formula & space group & functional & remark & result \\
\hline
rhombohedral Nd2OSe2 & R-3m & ML-HSE06+D3 & 4f levels left out & predicted band gap 2.57 eV \\
tetragonal MgAl2Ta & P4/mmm & ML-r2SCAN meta-GGA & - & energy of formation -0.10 eV/atom \\
amorphous Zr0.42Hf0.3Y0.28O1.86 & - & ML-r²SCAN with HSE06's shift & a learned potential made the glass; this method failed a lab check & predicted Tauc gap 5.25 eV \\
monoclinic La2MgMnO6 & C2/m & ML-r²SCAN+U & - & hole mass 2.55 m_e \\